ML-G0W0 with spin-orbit coupling gives Cs2MgAuAs [P4/nmm] an estimated band gap Eg of 1.33 eV. ML-r2SCAN gives Ag5Pd2Ge2 [P-1] a K0 of 108 GPa. ML-r2SCAN+rVV10 with HSE06 band edges gives Fdd2 Au2O3(110) on P6322 BaAl2O4(0001) a ΔEv (film relative to the substrate) of 0.65 eV. ML-r2SCAN+rVV10 predicts that melt-quenched amorphous La2O3-doped Sc2O3 (17 mol% La2O3) (remark: a learned potential made the glass) has a dens. of 4.42 g cm⁻³. ML-HSE06 + spin-orbit coupling predicts that the junction between Ge0.96875Si0.03125 and Zn0.4375Mg0.5625S0.9375Te0.0625 on a (001) Si0.25Ge0.75 substrate (remark: this method failed a lab check) has a ΔEv (first layer relative to the second layer) of 2.13 eV. ML-HSE06 gives Nb on Si's site in GaSiTe [P63mc] (remark: further charges may be stable) a (+/0) donor level above the valence band of 0.08 eV. ML-HSE06 + spin-orbit coupling predicts that the junction between Al0.625In0.375Sb and InP on a (001) In0.875Ga0.125P substrate (remark: this method failed a lab check) has a ΔEc (second layer relative to the first layer) of -0.44 eV. ML-r2SCAN+rVV10 gives the PtTe/monolayer MoSe2 contact an unrelaxed work of separation W_sep of 0.33 J m-2. an ML model of a dielectric-dependent hybrid + spin-orbit coupling gives the junction between Ba0.5Ca0.5Zr0.25Sn0.75O3 and LaLuO3 on a (001) SrTiO3 substrate (remark: this method failed a lab check) a ΔEv (first layer relative to the second layer) of -1.29 eV. an ML model of a dielectric-dependent hybrid + spin-orbit coupling predicts that the junction between Sr0.5Pb0.5Sn0.75Ti0.25O3 and Ag0.5K0.5TaO3 on a (001) KTa0.25Sb0.75O3 substrate (remark: this method failed a lab check) has a ΔEc (second layer relative to the first layer) of -0.97 eV. ML-r2SCAN with HSE06 band edges gives a F monovacancy in AlCdLiF6 [P6_322] (remark: further charges may be stable) a (+/0) donor level above the valence band of 5.90 eV. ML-r2SCAN+rVV10 gives rhombohedral GeTe(11-20)/hexagonal TaGe2(10-10) (remark: this method failed a lab check) a work of separation W_sep of 1.72 J m-2. ML-r2SCAN gives amorphous Ti43Ni57 (remark: a learned potential made the glass) a dens. of 6.88 g cm⁻³. ML-r2SCAN predicts that AlNi7(111) surface [Fm-3m] has a surface formation energy of 2.09 J m-2. ML-r2SCAN predicts that the interchange of one Mg atom and one Al atom in Al2MgO4 [Pnma] (charge: 0) has a swap energy ΔE_swap for two nearby atoms of 1.20 eV. ML-HSE06 + spin-orbit coupling gives the junction between Mg0.8125Cd0.1875Se and Zn0.375Cd0.25Mg0.375S0.125Se0.875 on a (001) GaP substrate (remark: this method failed a lab check) a ΔEc (second layer relative to the first layer) of -0.05 eV. ML-r2SCAN+rVV10 predicts that HgKCl3 [Cm] (remark: without LO-TO splitting) has a highest optical phonon frequency at Γ of 286 cm^-1. ML-r2SCAN gives TaSrSbO6 [P-31c] (remark: without LO-TO splitting) a highest optical phonon frequency at Γ of 727 cm^-1. ML-HSE06 predicts that Zr2Ce3Rb2O7 [P4/nbm] has an estimated band gap Eg of 0.00 eV. ML-r2SCAN+rVV10 predicts that the Al(100)/monolayer SnO contact has an unrelaxed work of separation W_sep of 0.51 J m-2. ML-HSE06 predicts that Ge8C6O7 [P-31m] has an estimated band gap Eg of 2.73 eV. ML-HSE06 + spin-orbit coupling predicts that the junction between Al0.8125In0.1875Sb and MgSe0.6875S0.3125 on a (001) Al0.875Ga0.125Sb substrate (remark: this method failed a lab check) has a ΔEc (second layer relative to the first layer) of -0.34 eV. ML-r2SCAN+rVV10 with HSE06 band edges predicts that hexagonal Mg(10-11) on top of orthorhombic PbBi2S4(001) (remark: this method failed a lab check) has an electron Schottky barrier of -0.48 eV. ML-r2SCAN with hybrid band edges predicts that the a-Zr0.9Si0.1O2–GaP interface (remark: a learned potential made the glass; this method failed a lab check) has a ΔEc (insulator relative to the semiconductor) of 1.10 eV.